Properties predicted by machine learning for real and hypothetical materials (not simulated directly):

- ErTlSn2Ge2S10 [P2]: ML-r2SCAN+rVV10 hole effective mass m_p* 1.58 m0
- Se2H6P2S6 [P21/c]: ML-r2SCAN+rVV10 hole effective mass m_p* 2.43 m0
- C34H28N6O2 [P-1, triclinic]: ML-r2SCAN+rVV10 hole effective mass m_p* 8.3 m0
- Na3AsSe3 [P213]: ML-r2SCAN+rVV10 hole effective mass m_p* 5.5 m0
- KTlYInSe4 [P2/m, monoclinic]: ML-r2SCAN+rVV10 hole effective mass m_p* 0.49 m0
- U2MgCrO6 [Cm, monoclinic]: ML-r2SCAN+U hole effective mass m_p* 12.8 m0
- Sc2TaSi3BiN2O11 [P-1, triclinic]: ML-r2SCAN hole effective mass m_p* 4.8 m0
- KLaMo2O8 [P-3m1, trigonal]: ML-r2SCAN hole effective mass m_p* 5.1 m0
- Cs2FrNaO2 [Pna21]: ML-r2SCAN+rVV10 hole effective mass m_p* 5.0 m0
- KNaAg2I4 [I222]: ML-r2SCAN+rVV10 hole effective mass m_p* 0.63 m0
- lead aluminate (PbAl2O4) [Cm, monoclinic]: ML-r2SCAN hole effective mass m_p* 2.41 m0
- NaCa2CuO4 [P4/mmm, tetragonal]: ML-r2SCAN hole effective mass m_p* 1.28 m0
- ordered CsNpHgTe1.5S1.5 [Cc, monoclinic]: ML-r2SCAN+rVV10 hole effective mass m_p* 3.01 m0
- C7H10CuTi2O6 [P-1]: ML-r2SCAN+rVV10 hole effective mass m_p* 15.6 m0
- Fr3TcO2(CN)4 [P-1, triclinic]: ML-r2SCAN hole effective mass m_p* 23.6 m0
- LiMgAlH6 [P321, trigonal]: ML-r2SCAN hole effective mass m_p* 1.37 m0
- Sr2PbAl2O3 [R32, rhombohedral]: ML-r2SCAN+rVV10, averaged at 300 K ⟨m_h*⟩ 0.61 m0
- C7H8PbO7 [Cc, monoclinic]: ML-r2SCAN+rVV10 hole effective mass m_p* 6.1 m0
- C14H9CuNO5 [P21]: ML-r2SCAN hole effective mass m_p* 15.9 m0
- Ag3SbTe2S2 [C2, monoclinic]: ML-r2SCAN+rVV10 hole effective mass m_p* 0.68 m0
- NaSr2ReO6 [Fm-3m, cubic]: ML-r2SCAN hole effective mass m_p* 2.87 m0
- NiGaF5 [I4/m]: ML-r2SCAN hole effective mass m_p* 16.3 m0
- Cs2PrPo2I [P-3m1]: ML-r2SCAN+rVV10, without spin-orbit coupling, averaged at 300 K, over all directions ⟨m_h*⟩ 0.72 m0
- Al2Mo3O12 [Pbcn]: ML-r2SCAN hole effective mass m_p* 5.4 m0
- Na2Mn(CF3)(AsF4) [P2_1/m, monoclinic]: ML-r2SCAN+U hole effective mass m_p* 18.8 m0
- CuCd2GaS4 [I-4]: ML-r2SCAN hole effective mass m_p* 1.20 m0
- Tl2InAlTe4 [I-42m]: ML-r2SCAN+rVV10 hole effective mass m_p* 0.50 m0
- AgGaO2 [R-3m]: ML-r2SCAN+U hole effective mass m_p* 1.21 m0
- Sr2LaNpO6 [P2_1/c, monoclinic]: ML-r2SCAN hole effective mass m_p* 11.0 m0
- LaAlSiO5 [Cm, monoclinic]: ML-r2SCAN hole effective mass m_p* 2.89 m0
- Ga4Se3S [P63mc]: ML-r2SCAN+rVV10 hole effective mass m_p* 0.42 m0
- C4H2O4N2 [P21/c]: ML-r2SCAN hole effective mass m_p* 5.1 m0